Surrogate-model predictions

1. alpha-aluminium oxide, complex of hydrogen at an interstitial site and manganese at an interstitial site: estimated hybrid DFT (HSE06) (remark: shallow levels aren't counted) (+4/+3) CTL above the VBM 1.38 eV